Machine-learning estimates, not calculations

tetragonal W2B(001)/tetragonal Mo2B(101) by surrogate r²SCAN+rVV10 => work of separation 6.1 J/m2
tetragonal ZnGa2Te4(100)/tetragonal BaHfN2(001) by surrogate r²SCAN+rVV10 => work of separation 0.5 J/m2
P-3m1 CaCd2Sb2(01-11) on R-3m NiBr2(0001) by surrogate r²SCAN+rVV10 => work of separation 0.2 J/m2
cubic FeRh(110)/tetragonal WB(112) by surrogate r²SCAN+rVV10 => work of separation 4.4 J/m2
monoclinic Pd5B2(100)/cubic Ir(111) by surrogate r²SCAN+rVV10 => work of separation 3.9 J/m2
orthorhombic IrGe(101)/trigonal MgI2(0001) by surrogate r²SCAN+rVV10 (remark: this method failed a lab check: work of separation) => work of separation 0.3 J/m2
cubic ZrMo2(100)/cubic InAs(100) by surrogate r²SCAN+rVV10 (remark: this method failed a lab check: work of separation) => work of separation 3.1 J/m2
tetragonal CoPt(101)/rutile RuO2(110) by surrogate r²SCAN+rVV10 => work of separation 1.6 J/m2
tetragonal TaP(101)/orthorhombic Pb3O4(100) by surrogate r²SCAN+rVV10 (remark: this method failed a lab check: work of separation) => work of separation 2.6 J/m2
cubic AuZn(111)/orthorhombic CaAg(001) by surrogate r²SCAN+rVV10 => work of separation 2.3 J/m2
cubic ZnSe2(100)/cubic GaN(100) by surrogate r²SCAN+rVV10 => work of separation 2.7 J/m2
B2 TbMg(100)/cubic CaSe(100) by surrogate r²SCAN+rVV10 (remark: this method failed a lab check: work of separation) => work of separation 1 J/m2
cubic CoAl(110)/orthorhombic Cs2Se3(110) by surrogate r²SCAN+rVV10 (remark: this method failed a lab check: work of separation) => work of separation 1 J/m2
fcc Pb(100)/rock-salt LiF(100) by surrogate r²SCAN+rVV10 (remark: this method failed a lab check: work of separation) => work of separation 0.2 J/m2
Pm-3m RuAl(100) on P21/c As2Se3(010) by surrogate r²SCAN+rVV10 (remark: this method failed a lab check: work of separation) => work of separation 3.1 J/m2
fcc Rh(100)/tetragonal BaTe3(100) by surrogate r²SCAN+rVV10 (remark: this method failed a lab check: work of separation) => work of separation 2.7 J/m2